Estimates, from a fitted model

Table. ML-estimated bandgap [eV].
K5Sb3As4S16 = 2.00
SmMg3SrSiN5 = 3.14
Ba0.1Eu0.9H2 = 1.82
ZnSe4I2 = 1.91
Mg4KSe3 = 2.42
YbSb2S3.94I0.06 = 1.11
Si0.55P0.45Se2 = 2.11
Bi12Nb0.92Ta0.08O20 = 3.10
CoVBa2O6 = 1.44
Be0.08Cd0.92Sb0.01Te = 1.64
SnLi2O2 = 2.85
La2OS2 = 3.09
Sr0.3Cd0.7Y2S4 = 2.59
CuAl0.24Ga0.76O2 = 2.62
AuCsCl4 = 2.43
SrSb = 0.45
monoclinic PrNaS0.99Se0.01O5 (P21/c, No. 14) = 6.05
Rh2Se3O12 = 2.23
SrSi4O9 = 7.26
Na0.6Rb1.4Se4Zn3 = 2.80
PtNiBa3O6 = 2.20
RbDy2Cu3S5 = 2.13
ZrK2TeO6 = 3.66
monoclinic Ca0.98Mg0.02V2O4 (P21/c, No. 14) = 1.20
Sb0.2Bi0.8SeI = 1.35
Tl2SrS4 = 1.85
Y0.12Gd1.88S3 = 2.45
TlNaSe2 = 1.52
Ge0.75Sn1.25Sb2Te5 = 0.45
Sn3IO4F3 = 2.61
Mg3K2Te4 = 3.08
HgS0.1Cl0.9 = 2.99